Predictions of a model fitted to DFT for real and hypothetical materials (not first-principles results)

Sc2NiGe2 in Im-3 by ML-r²SCAN → predicted E$_{gap}$ 0.00 eV